Fm-3m NaF(100) on Pm-3n V3Sb(100) was studied in ML-r2SCAN+rVV10 (remark: this method failed a lab check), where its work of separation (WoS) equals 0.8 J m-2.

the tetragonal Si$_{3}$Ge(110) [diamond structure (100)]/cubic Ge(100) interface was studied in ML-r2SCAN+rVV10 (remark: this method failed a lab check), where its work of separation (WoS) equals 2.1 J m-2.

Within ML-r2SCAN+rVV10, the orthorhombic Si$_{2}$N$_{2}$O(010)/c-BN(110) interface (remark: this method failed a lab check) is found to have a work of separation (WoS) of 1.6 J m-2.

I4/mcm TlInTe2(110) on P42/mnm MgF2(110) was studied in ML-r2SCAN+rVV10 (remark: this method failed a lab check), where its work of separation (WoS) equals 0.3 J m-2.

the cubic RbF(100)/orthorhombic CaBr$_{2}$(110) interface was studied in ML-r2SCAN+rVV10 (remark: this method failed a lab check), where its work of separation (WoS) equals 0.1 J m-2.

the orthorhombic Pb$_{3}$O$_{4}$(100)/monoclinic ZrS$_{3}$(001) interface was studied in ML-r2SCAN+rVV10 (remark: this method failed a lab check), where its work of separation (WoS) equals 0.3 J m-2.

Within ML-r2SCAN+rVV10, the trigonal Si$_{3}$N$_{4}$(10-10)/monoclinic As$_{2}$S$_{3}$(010) interface (remark: this method failed a lab check) is found to have a work of separation (WoS) of 1.0 J m-2.

Within ML-r2SCAN+rVV10, the fcc Au(111)/rhombohedral NdAlO$_{3}$(10-14) interface (remark: this method failed a lab check) is found to have a work of separation (WoS) of 0.8 J m-2.